ML-DFT-r2SCAN gives NiPd on amorphous ZrO2 (remark: a learned potential made the glass) a W_sep (unrelaxed) of 1.5 J/m^2. ML-DFT-r2SCAN predicts that the a-HfSiO4/crystalline W3ZrN4 interface (remark: a learned potential made the glass) has a W_sep (unrelaxed) of 0.9 J/m^2. ML-DFT-r2SCAN gives CuZr on amorphous Al2O3 (remark: a learned potential made the glass) a W_sep (unrelaxed) of 2.9 J/m^2. ML-DFT-r2SCAN gives MoCu on amorphous Al2O3 with 2 O/nm² between them (remark: a learned potential made the glass) a W_sep (unrelaxed) of 1.9 J/m^2. ML-DFT-r2SCAN predicts that crystalline W3Cd on amorphous Al2O3 with 7 O/nm² between them (remark: a learned potential made the glass) has a W_sep (unrelaxed) of 1.9 J/m^2. ML-DFT-r2SCAN gives the a-ZrO2/Al3Ag interface (remark: a learned potential made the glass) a W_sep (unrelaxed) of 2.0 J/m^2. ML-DFT-r2SCAN predicts that the a-HfSiO4/V interface (remark: a learned potential made the glass) has a W_sep (unrelaxed) of 2.5 J/m^2. ML-DFT-r2SCAN predicts that the a-Al2O3/Ni3Ti interface (remark: a learned potential made the glass) has a W_sep (unrelaxed) of 2.1 J/m^2.